Predictions of a model fitted to DFT for materials that may not exist

ML-r2SCAN+rVV10 with HSE06 band edges gives Fm-3m Al(100) on Fd-3m ZnGa2O4(110), fit 4 (remark: this method failed a lab check) an electron barrier height of 0.31 eV. ML-r2SCAN+rVV10 with HSE06 band edges predicts that the Pnma SrCaSi (100)/Cmcm CsCuO (010) interface, lattice match 3 has a VBM of SrCaSi relative to CsCuO of 2.05 eV. ML-r2SCAN gives Sc5CSe2(201) surface (space group Pbam) a surface energy per unit area of 0.99 J/m². ML-r2SCAN predicts that an amorphous SiO2/HfO2 gate stack with 50% Be–50% Mo oxide dipole layer (remark: a learned potential made the glass; this method failed a lab check; the HfO2 is largely crystalline) has a change in threshold voltage of -0.020 V.